# Values estimated by a neural network

According to ML-r2SCAN, Ca₂Zn₂Ga (C2/c, #15) has an imaginary part of the dielectric constant due to interband transitions at 1.5 eV of 29.4.
At the ML-r2SCAN level, La₂CuP₂ (C2/m, #12) shows an imaginary part of the dielectric constant due to interband transitions at 1.5 eV of 12.0.
According to ML-r2SCAN+rVV10, AuSe₂ (I4̄m2, #119) has an imaginary part of the dielectric constant due to interband transitions at 1.5 eV of 12.8.
At the ML-r2SCAN level, HfSi4Ge8Au (R-3m) shows an imaginary part of the dielectric constant due to interband transitions at 1.5 eV of 12.2.
According to ML-r2SCAN, Pr5Th4CoN8 (P1) has an imaginary part of the dielectric constant due to interband transitions at 1.5 eV of 10.9.
According to ML-r2SCAN, La₂SrZn₄As₃ (P4̄m2, #115) has an imaginary part of the dielectric constant due to interband transitions at 1.5 eV of 15.7.
At the ML-r2SCAN level, Y₂Co₃Ru (P6₃/mmc, #194) shows an imaginary part of the dielectric constant due to interband transitions at 1.5 eV of 32.4.
At the ML-r2SCAN level, CaMgIr2B (P4/nmm) shows an imaginary part of the dielectric constant due to interband transitions at 1.5 eV of 16.7.
According to ML-r2SCAN+rVV10, Sr₄Bi₃ (I4̄3d, #220) has an imaginary part of the dielectric constant due to interband transitions at 1.5 eV of 2.22.
At the ML-r2SCAN level, LaY₃Cu₂ (P4/mmm, #123) shows an imaginary part of the dielectric constant due to interband transitions at 1.5 eV of 18.7.
At the ML-r2SCAN level, ScTi5C3 (C2/m) shows an imaginary part of the dielectric constant due to interband transitions at 1.5 eV of 15.6.
At the ML-r2SCAN+rVV10 level, Pb₂Bi (P6₃/mmc, #194) shows an imaginary part of the dielectric constant due to interband transitions at 1.5 eV of 35.1.